Surrogate-model predictions

Q: What does estimated r²SCAN+rVV10 give for Pm-3n V3Si(100) on I4/mmm TiAl3(112)?
A: The work of interfacial separation is 3.6 J m-2.

Task: estimate the estimated r²SCAN+rVV10 result for P63/mmc Lu(10-11) on P63/mmc AlTi4N3(0001).
Answer: work of interfacial separation 3.4 J m-2

Q: What does estimated r²SCAN+rVV10 give for GeTe(100) [Fm-3m] with an Y2Si2O7(010) [C2/m] overlayer?
A: The work of interfacial separation is 0.7 J m-2.

Task: estimate the estimated r²SCAN+rVV10 result for RuAl(110) on top of TiSi2(010) (C49 type) (remark: this method has passed no lab check, and failed one on pairs that react).
Answer: work of separation (WoS) 4.1 J m-2

Q: What does estimated r²SCAN+rVV10 give for R-3c Zr3O(11-23) on P42/mnm TaO2(100)?
A: The work of interfacial separation is 2.7 J m-2.

Task: estimate the estimated r²SCAN+rVV10 result for CdTe(110) [F-43m] with a Re(10-10) [P6_3/mmc] overlayer (remark: this method failed a lab check: work of separation).
Answer: work of interfacial separation 1.8 J m-2

Task: estimate the estimated r²SCAN+rVV10 result for TiN(100) [Fm-3m] with a LaSb(100) [Fm-3m] overlayer.
Answer: work of interfacial separation 0.9 J m-2

Task: estimate the estimated r²SCAN+rVV10 result for P4/mcc TaTe4(100) on Pm-3n V3Sb(110).
Answer: work of interfacial separation 3.1 J m-2

Q: What does estimated r²SCAN+rVV10 give for Pm-3m Cu3Au(111) on P-3m1 PtS2(0001) (remark: this method failed a lab check: work of separation)?
A: The work of interfacial separation is 1.2 J m-2.

Task: estimate the estimated r²SCAN+rVV10 result for Cmce Bi2TeO6(010) on Pnma SrH2(100).
Answer: work of interfacial separation 1.4 J m-2

Task: estimate the estimated r²SCAN+rVV10 result for Ag2GeS3(010) [Cmc2_1] with an As(0001) [R-3m] overlayer (remark: this method failed a lab check: work of separation).
Answer: work of interfacial separation 0.5 J m-2

Task: estimate the estimated r²SCAN+rVV10 result for P42/mnm Ti2N(110) on Fm-3m TaN(100).
Answer: work of interfacial separation 4 J m-2

Q: What does estimated r²SCAN+rVV10 give for TlF(100) [Pbcm] with a LaAlO3(10-14) [R-3c] overlayer?
A: The work of interfacial separation is 0.5 J m-2.

Task: estimate the estimated r²SCAN+rVV10 result for Mo2N(100) [I4_1/amd] with a VB2(10-11) [P6/mmm] overlayer.
Answer: work of interfacial separation 3.2 J m-2

Q: What does estimated r²SCAN+rVV10 give for Fm-3m InTe(100) on Pm-3m K3OI(110) (remark: this method failed a lab check: work of separation)?
A: The work of interfacial separation is 0.3 J m-2.

Task: estimate the estimated r²SCAN+rVV10 result for CrSb(0001) [P6_3/mmc] with a Co2Al9(101) [P2_1/c] overlayer.
Answer: work of interfacial separation 2.2 J m-2